Estimated by a model fitted to DFT

4H-SiC, Se-Ag pair (SeSi–AgSi)
functional: ML-predicted HSE06 hybrid DFT
remark: shallow levels aren't counted
transition level ε(2+/+) measured from the VBM: 0.1 eV

2H-WSe2, Zr-Ti pair (ZrW–TiW)
functional: estimated HSE06 hybrid DFT
pairing energy (Ti_W^- + Zr_W^- -> (Ti_W-Zr_W)^2-, positive if bound): -0.14 eV

α-quartz SiO2 in P3221, trigonal, N-Fe pair (NO–FeSi)
functional: ML-predicted HSE06 hybrid DFT
pairing energy (Fe_Si^0 + N_O^+ -> (Fe_Si-N_O)^+, positive if bound): 1.53 eV

wurtzite BeO in P63mc, Ga on Be's site next to K on Be's site
functional: ML-predicted HSE06 hybrid DFT
pairing energy (neutral defects, positive if bound): 6.68 eV

Si, Si-vacancy-assisted migration of Si-site Fe, neutral
functional: surrogate r2SCAN meta-GGA
migration barrier: 1.26 eV

AlAs, Nb-C pair (NbAl–CAs)
functional: ML-predicted HSE06 hybrid DFT
remark: shallow levels aren't counted
transition level ε(0/-) measured from the VBM: 1.52 eV

GaN, vacancy-P pair (VGa–PGa)
functional: surrogate HSE06 hybrid DFT
remark: shallow levels aren't counted
transition level ε(2+/+) measured from the VBM: 0.46 eV

theta-Al2O3 in C2/m, Ta on Al's site next to interstitial K
functional: ML-estimated HSE06 hybrid DFT
pairing energy (Fermi level in the middle of the gap, positive if bound): -0.83 eV

bixbyite Sc2O3, Co-Cl pair (Co_i–Cl_O)
functional: ML-estimated HSE06 hybrid DFT
pairing energy (Cl_O^+ + Co_i^2+ -> (Cl_O-Co_i)^3+, positive if bound): -0.47 eV

zircon (ZrSiO4), Be-La pair (Be_i–La_Si)
functional: ML-predicted HSE06 hybrid DFT
remark: shallow levels aren't counted
transition level ε(2+/+) measured from the VBM: 0.7 eV

monoclinic ZrO2, W-In pair (WZr–InZr)
functional: surrogate HSE06 hybrid DFT
remark: shallow levels aren't counted
transition level ε(-/2-) measured from the VBM: 5 eV

GaAs, Ni-K pair (Ni_i–K_Ga)
functional: ML-predicted HSE06 hybrid DFT
remark: shallow levels aren't counted
transition level ε(+/0) measured from the VBM: 0.07 eV

rhombohedral LaAlO3 in R-3c, Ga on Al's site next to Y on La's site
functional: ML-predicted HSE06 hybrid DFT
pairing energy (Ga_Al^0 + Y_La^0 -> (Ga_Al-Y_La)^0, positive if bound): 0.01 eV

rutile SnO2, W-S pair (WSn–SO)
functional: estimated HSE06 hybrid DFT
pairing energy (neutral defects, positive if bound): 0.37 eV

zinc-blende SiGe, I-As pair (IGe–AsGe), chemically ordered alloy
functional: surrogate HSE06 hybrid DFT
pairing energy (As_Ge^+ + I_Ge^3+ -> (As_Ge-I_Ge)^4+, positive if bound): -0.84 eV

diamond-cubic Ge in Fd-3m, Ga on Ge's site next to Zn on Ge's site
functional: estimated HSE06 hybrid DFT
remark: shallow levels aren't counted
transition level ε(-/2-) measured from the VBM: 0.27 eV